an ML model of an optimally tuned hybrid with spin-orbit coupling gives RbTl2TaSe4 (space group I-42m) a predicted band gap of 3.0 eV.
an ML model of an optimally tuned hybrid with spin-orbit coupling gives Ca2BiSbO6 (space group R3) a predicted band gap of 4.1 eV.